Q: What does ML-r2SCAN+U give for SrCrFe2CuF11 (C2) (remark: without LO-TO splitting)?
A: The highest optical phonon frequency at Γ is 558 cm⁻¹.

Q: What does ML-r2SCAN+D3 give for Ge–Si–Sb–Se glass (5 at.% Ge, 9 at.% Si, 14 at.% Sb and 72 at.% Se) (remark: a learned potential made the glass)?
A: The per-atom formation energy is -0.18 eV per atom.

Q: What does ML-r2SCAN give for Pd2 Zr1 (123) (Immm)?
A: The WF is 4.12 eV.

Task: estimate the ML-r2SCAN result for C4 Hf1 Ta4 (I4/m).
Answer: estimated VBM–CBM gap 0.00 eV

Task: estimate the ML-r2SCAN+rVV10 result for Y3InSe6 (Cmc21).
Answer: effective mass of electrons 0.75 m0

Q: What does ML-HSE06 give for amorphous Sb73La24Y3 oxide (remark: a learned potential made the glass)?
A: The estimated E<sub>g</sub> (with band tails) is 3.90 eV.

Q: What does ML-HSE06 give for La1 Mn4 Se8 (R-3m)?
A: The estimated VBM–CBM gap is 0.00 eV.

Task: estimate the ML-r2SCAN result for K2 Pt1 S2 (Cmc2<sub>1</sub>).
Answer: K<sub>0</sub> 36.9 GPa